ML estimates for possibly hypothetical materials

crystal; space group; method; absorptive part of the interband relative permittivity at 0.5 eV
Ba3 Mg2 Zn9; Immm; ML-r2SCAN; 84
As2 Ca1 Pd1 Zr1; I4̄m2; ML-r2SCAN; 10
In2 Mg3 Ni4; P3̄m1; ML-r2SCAN; 46
Lu3 Rh10 Sn2 Zr9; Cmmm; ML-r2SCAN; 73
TbC4B4; P42/n; ML-r2SCAN; 21
Au2 Ir1 La12 Pd3 Ru6 Sn12; P6̄2m; ML-r2SCAN; 51
Ga1 Ni3 Y2; Imm2; ML-r2SCAN; 74
Al1 Mn3 Ni4; I4̄; ML-r2SCAN; 45
Cu1 F2 In1 Zr4; P4/mbm; ML-r2SCAN; 44
As1 Sn3 Te3 Y8; P3̄m1; ML-r²SCAN+rVV10; 17
HfMo2N; P4/nmm; ML-r2SCAN; 40
NbSc4Mn; F-43m; ML-r2SCAN; 60
Ca2 In3 Pd1; Pmm2; ML-r2SCAN; 30
As1 Au1 Sc4 Si2; P2/m; ML-r2SCAN; 34
Ni3Sb2S6; P63/mcm; ML-r2SCAN; 23
Co2 Ga1 Sn12 Y5; F4̄3m; ML-r2SCAN; 75
Bi1 Ho2 Ni4 Si3; P4̄m2; ML-r2SCAN; 57
Au3 Ca3 Sr1 Zn14; I4̄m2; ML-r2SCAN; 126
In6 Pd2 Pt1; P3̄m1; ML-r2SCAN; 57
Al1 In9 Sc2; P4/mmm; ML-r2SCAN; 152
B3 Cu4 Ge2 In5; Fmmm; ML-r2SCAN; 111
Bi3 Cr12 Pd1 Rh3 Te1; Pm3̄m; ML-r2SCAN; 54
B1 Bi1 Ir1; P2₁/c; ML-r²SCAN+rVV10; 35
Al2 Si4 Sr3; C2/m; ML-r2SCAN; 16